Estimates, from a fitted model

Columns: ML-estimated fundamental gap [eV]; ML-estimated bulk modulus [gigapascals]
GaAs₀.₉₂Sb₀.₀₈, 1.17 72
BeHg₂Ba₀.₉Ca₀.₁Se₄, 1.63 43.1
triclinic Re₃S₄Cl [P1̄], 1.82 26.3
ErSr₃Te₂O₉, 3.70 78
Ge₀.₆₃Pb₀.₃₇Se, 0.83 39.2
Ti0.95Fe0.05O2, 3.07 212
barium bismuth oxide Ba₃Bi₄O₉, 2.64 40.7
barium tin bismuth selenide Ba₃Sn₀.₇₂Bi₂.₂₈Se₈, 0.74 39.2
Re3P7, 0.61 212
Zn0.94Bi0.06O [P63mc], 3.01 134
VH2I3O11, 2.61 30.6
AgAlSnS4, 2.32 37.2
Cd0.6Ca0.4O, 3.25 126
monoclinic strontium barium telluride SrBa₄Te₅ [C2/m], 3.10 33.3
AgInS₁.₇₁Se₀.₂₉, 1.76 52
Pr1.2La0.8Ru2O7, 0.35 167
sodium dysprosium selenide NaDySe₂, 3.04 41.5
RuSi₀.₈Ge₀.₂, 0.26 205
Mo₀.₈W₀.₂S₀.₂₈Se₁.₇₂, 1.63 50.0
rubidium potassium tin chloride Rb₁.₉K₀.₁SnCl₆, 4.40 12.1
CsPdCl2Br, 2.03 13.4
NaInS₀.₆₂Se₁.₃₈, 2.60 41.4
CrNiO₃.₈Se₀.₂, 1.64 103
Cs₂AgBi₀.₉Sb₀.₁Br₆, 2.14 23.7